Surrogate-model predictions

film of ScS(100) on Nb5Si3(100) / surrogate r2SCAN+rVV10 / work per unit area to separate the interface into two free surfaces 1.95 J m-2
film of ScAl3(110) on B13C2(0001) / surrogate r2SCAN+rVV10 / work per unit area to separate the interface into two free surfaces 3.48 J m-2
film of YGe(010) on LaZn(110) / surrogate r2SCAN+rVV10 / work per unit area to separate the interface into two free surfaces 1.9 J m-2
film of WSe2(0001) on BaHI(001) / surrogate r2SCAN+rVV10 / work per unit area to separate the interface into two free surfaces 0.19 J m-2
film of Rh(100) on CsPbF3(100) / surrogate r2SCAN+rVV10 (remark: this method failed a lab check: work of separation) / work per unit area to separate the interface into two free surfaces 0.92 J m-2
Al(111) bonded to Sc-terminated ScB2(11−21) / surrogate r2SCAN+rVV10 (remark: this method has passed no lab check, and failed one on pairs that react) / reversible work per unit area to separate the interface into two free surfaces 1.97 J m-2
Cmcm HfGe2(010) on Immm V3B4(001) / surrogate r2SCAN+rVV10 / work per unit area to separate the interface into two free surfaces 3.91 J m-2
Nb(110) on NbSi2(11−21) (C40 structure) / surrogate r2SCAN+rVV10 (remark: this method has passed no lab check, and failed one on pairs that react) / reversible work per unit area to separate the interface into two free surfaces 4.19 J m-2
film of BaI2(001) on CuGaO2(11-20) / surrogate r2SCAN+rVV10 / work per unit area to separate the interface into two free surfaces 0.52 J m-2
film of Mg3Sb2(0001) on BaAl2O4(0001) / surrogate r2SCAN+rVV10 / work per unit area to separate the interface into two free surfaces 1.63 J m-2
film of LaH2(110) on InSe(0001) [P63/mmc] / surrogate r2SCAN+rVV10 (remark: this method failed a lab check: work of separation) / work per unit area to separate the interface into two free surfaces 1.14 J m-2
film of Ta4AlC3(0001) on GdScO3(110) / surrogate r2SCAN+rVV10 (remark: this method failed a lab check: work of separation) / work per unit area to separate the interface into two free surfaces 2.16 J m-2
film of Cu3Al(100) on MgTiO3(0001) / surrogate r2SCAN+rVV10 (remark: this method failed a lab check: work of separation) / work per unit area to separate the interface into two free surfaces 0.91 J m-2
film of Bi2Se3(0001) on BaSiO3(001) / surrogate r2SCAN+rVV10 / work per unit area to separate the interface into two free surfaces 0.28 J m-2
film of Ti2N(110) on BaZnOS(110) / surrogate r2SCAN+rVV10 (remark: this method failed a lab check: work of separation) / work per unit area to separate the interface into two free surfaces 3.53 J m-2
film of BaCu2S2(001) on TlSbTe2(0001) / surrogate r2SCAN+rVV10 / work per unit area to separate the interface into two free surfaces 0.63 J m-2